Predictions of a model fitted to DFT for materials that may not exist.

compound; space group; functional; effective mass of holes [m₀]
Ca4NaSb3O12; #60; ML-DFT (r2SCAN); 6.7